{"formula": "rhombohedral ruthenium chromium arsenide Ru2Cr3As", "sg": "R-3m, no. 166", "xc": "ML-r2SCAN", "enthalpy of formation [eV/atom]": 0.05}
{"formula": "monolayer GaTe/TiN (110) interface", "xc": "ML-r2SCAN+rVV10 with HSE06 band edges", "remark": "this method failed a lab check", "n-type SBH [eV]": 0.44}
{"formula": "orthorhombic La4ZnSn3 intermetallic", "sg": "Pmm2, no. 25", "xc": "ML-r2SCAN", "bulk modulus K [GPa]": 55}
{"formula": "Na2TlHf6N9", "sg": "P-31m", "case": "(10-10) surface", "xc": "ML-PBEsol", "ionization potential [eV]": 4.12}